Machine-learning estimates for materials that may not exist

ML-r2SCAN predicts that a-SiO2-Y2O3-MgO (molar ratio 84.9:7.5:7.5) (remark: a learned potential made the glass) has a formation energy of -3.0 eV per atom.
ML-r2SCAN predicts that Ta4AlFe3 (P63/mmc) has a room-temperature resistivity of 109 μΩ cm.
ML-PBEsol gives the lanthanum tin oxide La4Sn3O12 (R-3) (remark: without LO-TO splitting) a maximum zone-center phonon frequency (no LO-TO splitting) of 677 cm^-1.
ML-r2SCAN gives the Y3Ru/amorphous Al2O3 interface (remark: a learned potential made the glass) an unrelaxed work of separation of 3.3 J m-2.
ML-r2SCAN predicts that the Y-Ag-In compound Y3Ag2In (P-3m1) has a formation enthalpy of -0.4 eV per atom.
ML-r2SCAN+rVV10 with HSE06 band edges predicts that CuZn(110) on LaAlO3(10−14) (rhombohedral perovskite structure) has an n-type SBH of 1.6 eV.
ML-r2SCAN gives the a-SiO2/a-HfO2 interface with Al–Ga oxide interlayer (cation ratio 50:50) (remark: a learned potential made the glass; this method failed a lab check; the HfO2 is largely crystalline) a gate threshold voltage shift of 0.17 V.
ML-DD-RSH-CAM predicts that Va_O in LiVO3·H2O (P21/m) (remark: further charges may be stable) has a charge-state transition level (0/-1) referenced to the VBM of 5.1 eV.
ML-r2SCAN+U predicts that the (11-2) surface of MoCaF5 (C2/c) (from the bulk band edges) has an IP of 6.3 eV.
an ML model of an optimally tuned hybrid with spin-orbit coupling predicts that the francium lanthanum bismuth oxide Fr3LaBi2O6 (P-3m1) has a predicted energy band gap of 4.8 eV.
ML-r2SCAN gives Eu3Y2In4Ga3Pd4 (P4mm) an ωp of 2.8 eV.
ML-r2SCAN with HSE06 band edges predicts that Cr3Si on AlGaAs2(110) (remark: this method failed a lab check) has an n-type SBH of 0.7 eV.
ML-r2SCAN+rVV10 gives amorphous Ge13Ba73Se14 (remark: a learned potential made the glass) a Young's modulus of elasticity of 20 GPa.
ML-HSE06 + spin-orbit coupling gives Cd0.3125Mg0.6875S0.9375Se0.0625/Al0.4375Ga0.5625As on GaAs(110) (remark: this method failed a lab check) a conduction band step from Cd0.3125Mg0.6875S0.9375Se0.0625 to Al0.4375Ga0.5625As of 0.4 eV.
ML-r2SCAN with HSE06 band edges predicts that Ni_Be in Ag2BeSiSe4 (I-4) (at the defect's most favorable μ limit) (remark: further charges may be stable) has a ΔHf (EF = E_VBM + Eg/2) of 0.3 eV.
ML-r2SCAN with HSE06's shift gives amorphous Ga28Si15Al8Te49 (remark: a learned potential made the glass; this method failed a lab check) a predicted optical band gap (Tauc) of 1.1 eV.
ML-LDA predicts that the In-Sn compound In5Sn (R32) has a formation enthalpy of 0.0 eV per atom.
ML-r2SCAN predicts that BaAl2O4 (barium monoaluminate) (P-42m) has a modulus of rigidity of 41 GPa.
ML-HSE06 predicts that Ca_Cd in lithium cadmium chloride Li6CdCl8 (C2/m) (remark: further charges may be stable) has a charge-state transition level (+1/0) referenced to the VBM of 0.6 eV.
ML-HSE06 + spin-orbit coupling predicts that GaAs/AlAs0.6875Sb0.3125 on In0.75Al0.25As(001) (remark: this method failed a lab check) has a conduction band step from GaAs to AlAs0.6875Sb0.3125 of 0.6 eV.
ML-HSE06 + spin-orbit coupling predicts that the In0.4375Ga0.5625P–Al0.25Ga0.75As0.8125Sb0.1875 heterointerface grown on ZnSe(110) (remark: this method failed a lab check) has a valence band step from Al0.25Ga0.75As0.8125Sb0.1875 to In0.4375Ga0.5625P of -0.7 eV.
ML-PBEsol predicts that Y5B4IrC (Pm-3m) has a bulk modulus B0 of 120 GPa.
ML-r2SCAN+rVV10 gives Ga2Sn4Se9S2 (C2) a bulk modulus B0 of 24 GPa.
ML-r2SCAN predicts that a-SiO2-MgO-B2O3-Al2O3 (molar ratio 62.8:20.9:10.5:5.8) (remark: a learned potential made the glass) has a static k value of 5.1.